Surrogate-model predictions

## 4H-SiC, 1NN complex of one Li atom in an interstitial position with As occupying one Si site
ML-predicted HSE06 results
binding energy associated with As_Si(+1) + Li_i(+1) → As_Si–Li_i(+2): -0.39 eV

## low quartz (SiO2), Cu_i defect and the Ge-on-Si substitution side by side
ML-estimated HSE06 results
complex binding energy, Ge_Si(0) + Cu_i(-1) → Ge_Si–Cu_i(-1): 1.75 eV

## zinc-blende GaAs, complex of Mn on the Ga site and interstitial Ni
estimated HSE06 results
binding energy of the +1 complex: 0.62 eV

## monoclinic HfO2, Lu on Hf's site next to Sn on Hf's site
estimated HSE06 results
pair binding energy (Lu_Hf(-1) + Sn_Hf(0) → Lu_Hf–Sn_Hf(-1)): 0.06 eV

## wurtzite GaN, La_Ga substitutional defect immediately neighbouring one N atom in an interstitial position
ML-estimated HSE06 results
charge-neutral pair binding energy: 0.26 eV

## monoclinic ZrO2, interstitial K atom next to F at a site normally held by O
surrogate HSE06 results
binding energy (attraction positive) for F_O(+1) + K_i(+1) → F_O–K_i(+2): -0.11 eV

## theta-Al2O3, Ti_Al-H_i pair
ML-HSE06 results
binding energy (positive if they attract) (between neutral defects): 2.28 eV

## wurtzite AlN (P63mc), nearest-neighbor pair of a manganese atom at an interstitial site and a manganese atom occupying an aluminum site
ML-predicted HSE06 results
binding energy for E_F pinned at the conduction band's bottom: 0.87 eV

## silicon, Pt on Si's site next to interstitial N
ML-HSE06 results
equilibrium binding energy at mid-gap: 1.47 eV

## HfZrO4 (Pc), Ca_Zr-N_O pair, an ordered alloy
ML-predicted HSE06 results
binding energy (positive if they attract) (Ca_Zr(-2) + N_O(+2) → Ca_Zr–N_O(0)): 1.1 eV